ML estimates for known or invented materials (not simulated directly).

Im$\bar{3}$m W(110) on a Pna2$_{1}$ MgSiN$_{2}$(010) substrate
functional: ML-r2SCAN+rVV10
remark: this method failed a lab check
W$_{sep}$: 2.60 J m⁻²

Ba$_{4}$Sb$_{2}$S (P$\bar{4}$n2, No. 118)
functional: ML-r2SCAN+rVV10
remark: without LO-TO splitting
maximum zone-center phonon frequency (no LO-TO splitting): 190 cm⁻¹

Au$_{2}$InGaO$_{4}$ (P$\bar{3}$m1, No. 164)
functional: ML-HSE06 with spin-orbit coupling where it matters, over all directions
average electron effective mass: 0.38 m₀

Ta$_{2}$O$_{5}$-SnO$_{2}$-WO$_{3}$ glass (molar ratio 47.1:36.8:16.2)
functional: ML-r2SCAN+rVV10
remark: a learned potential made the glass
Young's modulus: 89 GPa

Zr$_{2}$RhGa$_{8}$ (P4/mmm, No. 123)
functional: ML-DFT-PBEsol
elastic shear modulus: 46.7 GPa

PbHfO3/BaTiO3 on SrZrO3(001)
functional: an ML model of a dielectric-dependent hybrid+SOC
remark: this method failed a lab check
valence band step from BaTiO$_{3}$ to PbHfO$_{3}$: 0.43 eV

Nb$_{6}$MnAl (Pm$\bar{3}$, No. 200), (1 0 0) surface plane
functional: ML-DFT-r2SCAN
work function: 4.00 eV

Ag$_{3}$Sb/BP(001)
functional: ML-DFT-r2SCAN
interfacial energy γ: 1.01 J m⁻²

BeSnAsP (I2$_{1}$2$_{1}$2$_{1}$, No. 24)
functional: ML-r2SCAN+rVV10
elastic shear modulus: 51 GPa

Be(0001) on CoSi(001) (FeSi structure)
functional: ML-r2SCAN+rVV10
remark: this method failed a lab check
W$_{sep}$: 3.01 J m⁻²

ScMn$_{3}$Cr$_{2}$GaN$_{4}$ (Cmcm, No. 63)
functional: ML-DFT-r2SCAN
E$_{f}$: -0.77 eV/atom

CdTe/Hg$_{0.5}$Zn$_{0.25}$Mg$_{0.25}$Te heterojunction, (001) orientation, at the in-plane lattice constant of CdTe
functional: ML-HSE06+SOC
remark: this method failed a lab check
conduction band step from CdTe to Hg$_{0.5}$Zn$_{0.25}$Mg$_{0.25}$Te: -0.31 eV

ZrTaSb (I4/mmm, No. 139)
functional: ML-DFT-r2SCAN
plasma energy ħω_p: 3.52 eV

AgAl$_{3}$As$_{2}$Te$_{2}$ (P$\bar{4}$m2, No. 115), substitutional nitrogen on the tellurium site, growth conditions giving the lowest defect formation energy
functional: ML-r2SCAN+rVV10 with HSE06 band edges
remark: further charges may be stable
defect formation enthalpy with the Fermi energy at midgap: 2.32 eV

LiNpO$_{2}$(AsO$_{4}$) (P$\bar{1}$, No. 2)
functional: ML-r2SCAN+U
E$_{f}$: -2.32 eV/atom

monoclinic CsS4Sn2Y (P2/m), (10-1) surface, from the bulk band edges
functional: ML-DFT-HSE06
ionisation energy: 3.93 eV